Surrogate-model predictions for real and hypothetical materials:

AlPSb (Sb content 93.75%)/In0.125Al0.125Ga0.75Sb, (001) orientation, at the in-plane lattice constant of In0.3125Ga0.6875Sb was studied in ML-HSE06 + SOC (remark: this method failed a lab check), where its hole barrier from the first layer into the second equals -0.40 eV.

K(110) on LaScO3(010) (orthorhombic perovskite structure) was studied in ML-r2SCAN+rVV10 with HSE06 band edges, where its electron barrier equals 1.96 eV.

Cu(N2)(AsF6) in P212121 was studied in ML-r2SCAN+rVV10, where its shear modulus equals 7.5 GPa.

the (110) Na2InBS4 surface in I-4 was studied in ML-r2SCAN+rVV10, where its surface energy equals 0.53 J/m².

Within ML-DFT (r2SCAN), Pd5B2 on Cd2SeTe(110) is found to have an interface energy of 0.65 J/m².

amorphous Sb75Al25 oxide was studied in ML-r2SCAN+rVV10 (remark: a learned potential made the glass), where its density equals 5.34 g/cm³.

The (01-12) surface of Ba3PoSe2 in P-3m1 was studied in ML-DFT (r2SCAN), where its surface energy equals 0.30 J/m².

Mg2Al5Zn2GaTe13 in P-1 was studied in ML-G0W0 with spin-orbit coupling, where its predicted band gap equals 2.30 eV.

the (001) SrRuO4 surface in I4_1/a was studied in ML-DFT (r2SCAN), where its ionization energy equals 5.27 eV.

RaBr2 in Fm-3m was studied in ML-DFT (r2SCAN), where its static dielectric constant equals 6.9.

Within ML-DFT (r2SCAN), a neutral N vacancy in Ta2NIr3 in I41md (N-rich) is found to have a formation energy of 2.05 eV.

Within ML-DFT (r2SCAN), rhenium in nickel at 400 K is found to have a free energy of segregation to grain boundaries of -0.16 eV.